Estimates, from a fitted model

For each compound: ML-estimated melting point [K]; ML-estimated ΔH_f [eV/atom]; ML-estimated shear modulus [GPa]; ML-estimated bulk modulus [gigapascals]; ML-estimated thermal conductivity [W/(m K)]
cesium bismuth bromide Cs3BiBr6: 865 -1.55 5.7 11.4 0.29
bismuth molybdenum selenide Bi2Mo2Se7: 1168 -0.46 20.9 40.4 2.1
cerium palladium silicide CePd3Si: 1462 -0.89 40.8 108 7.0
Hf5Pd6 intermetallic: 1716 -0.74 38.0 153 9
Mn0.24Pt0.76 intermetallic: 1905 -0.37 90 224 50
calcium beryllium oxide Ca3Be2O5: 2021 -3.22 65 114 6.4
Sb2Pd3S2: 988 -0.47 19.9 76 10
NaCdH3: 533 -0.07 14.2 23.0 1.9
BeFe intermetallic: 1819 -0.18 107 163 67
V3W5 intermetallic [Im-3m]: 2724 -0.07 106 263 120
TiAu3 intermetallic: 1559 -0.33 49.1 165 22
iron antimonide Fe3Sb2: 1232 -0.04 38.7 70 5.3
tantalum rhodium selenide Ta2Rh3Se2: 1575 -0.60 54 149 2.8
Na7Pb2: 751 -0.22 7.6 16.3 3.4
potassium rubidium chloride K0.25Rb0.75Cl [Fm-3m]: 950 -2.25 8.2 17.0 2.0
lithium aluminum sulfide LiAlS2: 1498 -1.50 23.4 50 10
TlNb0.75P0.25O3: 1149 -2.24 28.4 57 0.9
Rb3Si9S3N11: 1644 -1.26 61 91 6.6
LuRe intermetallic: 2356 -0.15 54 138 26
gadolinium vanadium cadmium oxide GdVCd2O6: 1462 -2.41 39.4 112 2.2
SiBBr7: 285 -0.79 4.11 7.8 1.0
Tb3GeAsO9: 1906 -3.00 63 151 2.4
sodium tin chloride Na3SnCl7: 632 -1.65 6.2 13.5 0.8
Ag0.35Bi0.55I1.9Al0.1: 653 -0.44 7.3 16.4 0.27